Approximate values: calculated results with some random noise added.

The lowest energy found relative to the nearest pair (charge +2, 3.85 Å apart) obtained with approximate r2SCAN for the (Al_Zn + F_O) complex in monoclinic IGZO (P2/m, ordered alloy phase) is about -0.16 eV.
The approximate r2SCAN functional places the lowest energy found relative to the nearest pair (charge 0, 4.49 Å apart) for Ge on Y's site next to N on O's site in cubic Y2O3 (Ia-3) at about 1.0 eV.
For a system consisting of the (Li_Mg + Sc_Mg) complex in cubic magnesium oxide (Fm-3m), the approximate r2SCAN lowest energy found relative to the nearest pair (charge 0, 4.21 Å apart) is -0.07 eV.
Going by approximate r2SCAN, the lowest energy found relative to the nearest pair (charge -1, 4.56 Å apart) for the (Hf_Zr + La_Zr) complex in monoclinic zirconia should be -0.10 eV.
The lowest energy found relative to the nearest pair (charge +4, 3.57 Å apart) for the (W_Hf + Va_O) complex in monoclinic hafnium oxide, according to approximate r2SCAN, is -0.06 eV.
The table lists the approximate r2SCAN lowest energy found relative to the nearest pair (charge -2, 4.52 Å apart) for N on O's site next to Sc on Zr's site in monoclinic ZrO2 (P21/c) as -0.19 eV.
The table lists the approximate r2SCAN lowest energy found relative to the nearest pair (charge 0, 4.04 Å apart) for the (F_O + Y_Hf) complex in tetragonal hafnium silicate (I41/amd) as about 0.45 eV.
Our approximate r2SCAN estimate of the lowest energy found relative to the nearest pair (charge 0, 4.36 Å apart) for the (Al_Si + F_O) complex in zircon (ZrSiO4) is about 0.6 eV.
For Al on Zn's site next to S on O's site in wurtzite ZnO (P63mc), approximate r2SCAN gives the lowest energy found relative to the nearest pair (charge +1, 3.23 Å apart) as about -0.81 eV.
